{"compound": "K2SnCl6(111) on rhombohedral Al2O3(11-23)", "method": "ML-r2SCAN+rVV10 with HSE06 band edges", "valence-band offset (film minus the substrate) [eV]": -1.22}
{"compound": "CsPbF3(110) on BaSnO3(110)", "method": "ML-r2SCAN+rVV10 with HSE06 band edges", "valence-band offset (film minus the substrate) [eV]": 1.67}